Properties predicted by machine learning (not simulated directly).

crystal  space group  functional  CBM effective mass [mₑ]
RbCs2UCl6  R3  ML-r2SCAN+U  2.3